Surrogate-model predictions

compound, space group, case, theory, result
zinc-blende ZnS, -, Kᵢ–Ag_Zn center, estimated HSE06, binding energy Eb for neutral pair from neutral constituents (energy cost of separating the pair) 3.48 eV
wurtzite GaN, P63mc, Lu on Ga's site next to Zn on Ga's site, estimated HSE06, binding energy Eb for neutral pair from neutral constituents (energy cost of separating the pair) 0.11 eV
B4 ZnO, -, Si_Zn–Be_Zn center, ML-predicted HSE06, binding energy Eb for (Be_Zn–Si_Zn)²⁺ formed from Be_Zn⁰ + Si_Zn²⁺ (energy cost of separating the pair) 0.03 eV
BN, F-43m, Ga on B's site next to S on N's site, ML-HSE06, binding energy Eb for neutral pair from neutral constituents (energy cost of separating the pair) 1.01 eV
ZrSiO₄, I4₁/amd, Zn_Zr–La_Si center, surrogate HSE06, binding energy Eb for (La_Si–Zn_Zr)²⁺ formed from La_Si¹⁺ + Zn_Zr¹⁺ (energy cost of separating the pair) 1.6 eV
sphalerite zinc selenide, -, cadmium atom occupying a zinc lattice site paired with a boron atom occupying a zinc lattice site, ML-HSE06, binding energy Eb for EF at midgap (energy cost of separating the pair) 0.2 eV
wurtzite AlN, P6₃mc, Sc_Al–Be_Al center, ML-predicted HSE06, binding energy Eb for (Be_Al–Sc_Al)¹⁻ formed from Be_Al¹⁻ + Sc_Al⁰ (energy cost of separating the pair) 0.1 eV
HfZrO4, Pc, "Al on Hf's site next to As on Zr's site, an ordered alloy", ML-estimated HSE06, binding energy Eb for (Al_Hf–As_Zr)¹⁺ formed from Al_Hf⁰ + As_Zr¹⁺ (energy cost of separating the pair) 0.39 eV